Learned estimates of DFT results for materials that may not exist.

Calculations on Al4InGaB4P10 in I-4 with ML-HSE06 yield an estimated band gap of 1.82 eV.